Neither calculated nor measured, every value below is a machine-learned model's estimate of what the named method would find. Some random noise has been added.

Going by ML-estimated r2SCAN, the interfacial segregation energy for the Cu_i defect sitting between the Na film and the SiGe(001) surface (remark: an idealized interface) should be about -1.4 eV.
Property: segregation energy (final minus initial energy as the dopant leaves the semiconductor interior for the best interface site); system: the VRh/Si(001) interface with a single Te atom replacing Si (remark: an idealized interface); ML-estimated r2SCAN value: about -2.20 eV.
The ML-estimated r2SCAN value of the segregation energy per dopant atom for interstitial C at an interface site in the Y/Si(111) stack (remark: an idealized interface) is -3.83 eV.
The value we adopt for the ML-estimated r2SCAN bulk-to-interface transfer energy (dopant energy at the best interface site minus that in the semiconductor) of interstitial Co at an interface site in the AuCu (relaxed from COD 9004223)/Si(001) stack (remark: an idealized interface) is -1.3 eV.
Modelling the Pt2Si (ThH2 type)/Si(111) interface with substitutional Se (remark: an idealized interface) with ML-estimated r2SCAN, one finds that the interface segregation energy (referenced to the dopant inside the semiconductor, negative if the best interface site attracts it) is about -1.7 eV.
For reference, the ML-estimated r2SCAN interface segregation energy for an extra Mo atom between lattice sites at the plane of contact between VIr3 and Ge(001) (remark: an idealized interface) is -2.7 eV.
With ML-estimated r2SCAN, the dopant segregation energy for one Zn atom in place of a host Si atom at the plane of contact between ZrIr2 (relaxed from COD 1522490) and SiGe(001) (remark: an idealized interface) is about -1.72 eV.
For reference, the ML-estimated r2SCAN segregation energy (best interface site versus semiconductor bulk, negative values favour pile-up) for the Au3Zn/Si(111) interface with the N interstitial (remark: an idealized interface) is -1.50 eV.
ML-estimated r2SCAN interfacial dopant segregation energy for Zr at an interstitial site located at the Si(001)/YRh boundary (remark: an idealized interface): about -2.6 eV.
Estimated segregation energy (dopant energy at the best interface site minus that inside the semiconductor) for the Li interstitial at the interface that Si(110) forms with In (remark: an idealized interface) (ML-estimated r2SCAN): about -1.0 eV.
With the ML-estimated r2SCAN functional, the solute segregation energy (energy with the dopant at its preferred interface site less that with it in the semiconductor) for a single Zn interstitial at the interface of C49-TiSi2 (C49) on SiGe(001) (remark: an idealized interface) works out to about -2.4 eV.
Property: segregation energy per dopant atom; system: the Be_Si substitutional defect at the Si(111) face beneath a layer of ErBi (remark: an idealized interface); ML-estimated r2SCAN value: -1.44 eV.
